formula; space group; case; theory; remark; result
a-SiBaON (30.2 at.% Si, 8 at.% Ba, 48.8 at.% O and 13 at.% N); -; -; ML-r2SCAN with HSE06's shift; "a learned potential made the glass; this method failed a lab check"; estimated optical gap E_opt from Tauc extrapolation 5.38 eV
amorphous Y0.6Hf0.4O1.7 on monolayer WS2; -; -; ML-r2SCAN with hybrid band edges; "a learned potential made the glass; this method failed a lab check"; conduction-band offset (Y0.6Hf0.4O1.7 minus WS2) 2.86 eV
YTaIr2Sb2; Pmm2; Y migration by the interstitial mechanism, path: the easiest; ML-HSE06 on a learned potential's paths; -; diffusion barrier 1.49 eV
Al2SrAs2; P2/m, No. 10; neutral As vacancy (V(As)), As-rich; ML-r²SCAN; -; E_form 3.89 eV
Co-B-Si metallic glass (21 at.% B and 10 at.% Si, balance Co); -; -; ML-r²SCAN; "a learned potential made the glass; the modulus is about 15% above a fully relaxed glass's"; Young's modulus of elasticity 190 GPa
Y17Bi6SbO36; P1; (10-1) surface, from the bulk band edges; ML-HSE; -; ionization potential (IP) 4.91 eV
Pd2B on c-BN(001); -; -; ML-r²SCAN; -; interfacial energy per unit area (γ_int) 4.14 J/m2
Fe4H18C17; C2/m, No. 12; -; ML-r2SCAN+rVV10; -; B0 26.7 GPa